Estimates, from a fitted model

Columns: ML-estimated forbidden gap [eV]; ML-estimated volume per atom [Å³]; ML-estimated T_m [K]
ZnAg2GeSe3S | 1.83 24 1076
Na6PO5Cl | 5.27 14.5 1227
Ga1.75In0.25O3 | 4.54 10.9 1941
CuBi0.06Al0.94Se2 | 2.39 22 1362
ZnSc2S3.2Se0.8 | 1.88 21 1702
Tl3As0.7Sb0.3Se3 | 1.29 29 584
Rb2K2TeO2F4 | 4.78 20 836
NaCd0.8Hg0.2SbSe3 | 1.73 27 821